Estimates from a network trained on simulations for possibly hypothetical materials (not calculations):

RuAl(110)/PtSe2 monolayer junction / ML-r2SCAN+rVV10 with HSE06 band edges (remark: this method failed a lab check) / ΦBn 1.11 eV
Pd(100)/SnS monolayer junction / ML-r2SCAN+rVV10 with HSE06 band edges (remark: this method failed a lab check) / ΦBn 0.84 eV
CoSi2(110)/InSe monolayer junction / ML-r2SCAN+rVV10 with HSE06 band edges (remark: this method failed a lab check) / ΦBn 0.51 eV
TiN(100)/PbI2 monolayer junction / ML-r2SCAN+rVV10 with HSE06 band edges (remark: this method failed a lab check) / ΦBn -0.59 eV
monolayer InSe on Cu(100) / ML-r2SCAN+rVV10 with HSE06 band edges (remark: this method failed a lab check) / ΦBn 0.23 eV
Sn(101)/WSSe monolayer (Se side down) junction / ML-r2SCAN+rVV10 with HSE06 band edges (remark: this method failed a lab check) / ΦBn 1.10 eV
W(100)/GaSe monolayer junction / ML-r2SCAN+rVV10 with HSE06 band edges (remark: this method failed a lab check) / ΦBn 1.70 eV
Cu(110)/PtS2 monolayer junction / ML-r2SCAN+rVV10 with HSE06 band edges (remark: this method failed a lab check) / ΦBn 0.99 eV